Throughout this document, values are a machine-learned model's estimates of what the named functional would produce, not calculations or measurements. Some random noise has been added.

The ML-estimated hybrid DFT (HSE06) prediction for the incremental binding energy (separate cluster and interstitial minus the combined complex, all neutral) of one Zr atom in an interstitial position trapped by a monovacancy with four B substituted in its first shell in diamond-cubic Ge (Fd-3m) is about 5.1 eV.
Based on ML-estimated hybrid DFT (HSE06), the binding energy of the complex (neutral defects, isolated defects minus complex) for a pair made of Ru on a lattice site and Cu on a lattice site in diamond-cubic Ge (Fd-3m) is estimated at 0.3 eV.
Estimated complex binding energy for neutral defects (positive if bound) for the Ni–Mn complex (Ni$_\text{Ge}$–Mn$_\text{i}$) in zinc-blende Si$_{0.5}$Ge$_{0.5}$ (an ordered alloy) (ML-estimated hybrid DFT (HSE06)): 1.5 eV.
Within ML-estimated hybrid DFT (HSE06), the pairing energy (positive if bound) for neutral defects for the bismuth-boron pair (Bi_Ge–B_Ge) in Ge (germanium) comes to 1.2 eV.
The ML-estimated hybrid DFT (HSE06) result for the Eb (neutral pair from neutral constituents, positive means attraction) of a substitutional Fe impurity complexed with a substitutional N impurity in α-germanium is 1.7 eV.
